Formula; Space group; Case; Theory; Remark; Result
Pd7Sc6Br3; Pmmn; -; ML-r²SCAN; -; shear modulus G 19.1 GPa
CaLiCsI4; Pnma; -; ML-r²SCAN; -; formation energy per atom -1.72 eV atom⁻¹
orthorhombic bismuth tantalate; -; Ti_Ta, at the allowed chemical potentials that minimize its formation energy; ML-r2SCAN with HSE06 band edges; further charges may be stable; ΔHf (EF = E_VBM + Eg/2) 0.15 eV
Bi2Pb2Se5; P-3m1; -; ML-r2SCAN+rVV10; -; bulk modulus K 38.3 GPa
AlGaAs2 channel with an amorphous P2O5 dielectric; -; -; ML-r2SCAN with hybrid band edges; "a learned potential made the glass; this method failed a lab check"; conduction band offset (CBO, the insulator relative to the semiconductor) 3.02 eV
SiO2/HfO2 (amorphous, oxide dipole layer with Eu/Pr = 75/25); -; -; ML-r²SCAN; "a learned potential made the glass; this method failed a lab check; the HfO2 is largely crystalline"; gate threshold voltage shift -0.457 V
In0.5625Al0.3125Ga0.125As/GaP interface, (110) orientation, at the in-plane lattice constant of InAs; -; -; ML-HSE06 with spin–orbit coupling; this method failed a lab check; valence-band edge of the first layer above that of the second layer -0.14 eV
SnMnCuTe3; P21/m; -; ML-HSEsol; -; estimated electronic band gap 0.00 eV
Ti2MnB2Ru5W; P4/mmm; -; ML-r²SCAN; -; formation energy per atom -0.53 eV atom⁻¹
zincblende calcium sulfide; -; S diffusing interstitially, path: the easiest; ML-r2SCAN+rVV10 on a learned potential's paths; -; migration barrier Em 0.62 eV
Cu2Zr(211); Fd-3m; -; ML-r²SCAN; -; specific surface energy 1.87 J m-2
amorphous (PbO)0.476(La2O3)0.218(Sc2O3)0.143(SiO2)0.163; -; -; ML-r²SCAN; a learned potential made the glass; static k value 20.1
amorphous Hf61P21Si10Cr8 oxide; -; -; ML-r2SCAN+rVV10; a learned potential made the glass; dens. 6.46 g/cm³
TiCdAg3Mo2P3O16; Pna21; -; ML-r2SCAN+rVV10; -; estimated electronic band gap 0.78 eV
Au3In/GaAs(100) Schottky junction; -; -; ML-r2SCAN with HSE06 band edges; this method failed a lab check; Schottky barrier to the conduction band 0.82 eV
Zn8Al15AgAs8; C2; -; ML-r2SCAN+rVV10; -; bulk modulus K 76 GPa
Cr2Cs2O7; C2/c; -; ML-r2SCAN+U; without LO-TO splitting; top zone-centre optical mode 1018 cm-1
Al24Ga7CoN32; Cm; 300 K; ML-r²SCAN; -; phonon thermal conductivity of the isotopically pure crystal 81 W/(m K)
Si0.6875Ge0.3125/Si0.03125Ge0.96875 on Si0.25Ge0.75(001); -; -; ML-HSE06 with spin–orbit coupling; this method failed a lab check; valence-band edge of the first layer above that of the second layer -0.47 eV
AuKAsS3; C2/m; -; ML-r2SCAN+rVV10; -; shear modulus G 8.6 GPa
AlCdSbSe; R3m; B_i; an ML model of the study of a defect (r2SCAN, against HSE06's band edges); further charges may be stable; ΔEf of the defect at midgap under optimal growth conditions for its formation 4.05 eV
TlSbSe; P213; -; ML-r²SCAN; -; εs 32.5
amorphous (HfO2)0.508(ZrO2)0.362(Ga2O3)0.13; -; -; ML-r²SCAN; a learned potential made the glass; static k value 18.9
amorphous As49Sb40Se11; -; -; ML-r2SCAN+D3; a learned potential made the glass; estimated band gap (tail states excluded) 1.10 eV